Learned estimates of DFT results for materials that may not exist (not first-principles results):

[ML-r2SCAN] Sr3Lu4O9 (P-42m): εs = 18
[ML-r2SCAN+rVV10] MnGa2GeAs4 (I-4), temperature: 300: isotropic average of the lattice thermal conductivity tensor at 300 K without isotopic disorder (phonon Boltzmann equation, r2SCAN meta-GGA) = 19 W/m·K
[ML-r2SCAN] amorphous iron-nickel-phosphorus (85 at.% Fe, 8 at.% Ni and 7 at.% P) (remark: a learned potential made the glass): material density = 7.5 g/cm3
[ML-r2SCAN] Pb3AlF9·H2O (P-1): formation energy from the elements = -2.6 eV atom⁻¹
[an ML model of a dielectric-dependent hybrid + spin-orbit coupling] LaScxIn1−xO3 (x = 0.5)/LaInO3, strained to BaZr0.75Sn0.25O3 (001) (remark: this method failed a lab check): conduction band offset Ec(LaInO3) − Ec(LaSc0.5In0.5O3) = -1.3 eV
[an ML model of a dielectric-dependent hybrid + spin-orbit coupling] NaNbO3/LaAlxSc1−xO3 (x = 0.5), strained to SrTiO3 (001) (remark: this method failed a lab check): valence band offset Ev(NaNbO3) − Ev(LaAl0.5Sc0.5O3) = 0.0 eV
[ML-r2SCAN] Ba3CaTc2N6 (P-3m1): hole mass = 1.8 m_e
[ML-r2SCAN and r2SCAN+rVV10] Cd(H2AsGa4)2·2H2O (P21/c): high-frequency dielectric constant ε∞ = 6.1
[ML-r2SCAN] RbNaHfO3 (Pna21): G-modulus = 26 GPa
[ML-r2SCAN] Ni2CuGe4 (R-3m): unscreened plasma frequency = 6.2 eV
[ML-r2SCAN+rVV10 with HSE06 band edges] La(111) on LaScO3(100) (orthorhombic perovskite structure): n-type SBH = 1.3 eV
[ML-RPBE] NbAl2B2 (111) surface (Fddd): OOH adsorption energy (RPBE) = 2.3 eV
[ML-HSE06] Sr4In2O7 (021) surface (Cmcm), from the bulk band edges: ionization potential = 4.4 eV
[ML-r2SCAN+rVV10] amorphous In74Si18Fe8 oxide (remark: a learned potential made the glass): material density = 6.0 g/cm3
[ML-r2SCAN+rVV10] Li2PdO2 (001) [Immm] on a RuGa2 (010) [Fddd] substrate (remark: this method failed a lab check): ideal work of separation (W_sep) = 1.0 J/m²
[ML-r2SCAN] beryllium silicate (Be2SiO4) (Pc), (010) surface: γ_surf = 1.1 J/m²
[ML-r2SCAN+D3] amorphous Sb30Ge15S55 (remark: a learned potential made the glass): estimated band gap excluding tail states = 1.8 eV
[ML-r2SCAN] YAlSe3 (Pnma): hole mass = 0.7 m_e
[ML-r2SCAN] Mg21Ga21Fe3Ru14Rh4 (P-62m): G-modulus = 56 GPa
[ML-HSE06] K3Po2SbBr4O8F6 (Pca21): high-frequency dielectric constant ε∞ = 2.9
[ML-r2SCAN] amorphous nickel-cobalt-hafnium (75 at.% Ni, 17 at.% Co and 8 at.% Hf) (remark: a learned potential made the glass): material density = 9.9 g/cm3
[ML-r2SCAN] Ti7V(CO3)16 (Fmmm), (113) surface, from the bulk band edges: ionization potential = 6.2 eV
[ML-r2SCAN+rVV10] NbC (100) [Fm-3m] on a PdCoO2 (01-12) [R-3m] substrate (remark: this method failed a lab check): ideal work of separation (W_sep) = 1.9 J/m²
[ML-r2SCAN with hybrid band edges] interface between Pr0.6Hf0.4O1.7 and single-layer WSe2 (remark: a learned potential made the glass; this method failed a lab check; 4f levels left out): conduction band discontinuity (barrier for electrons) = 2.7 eV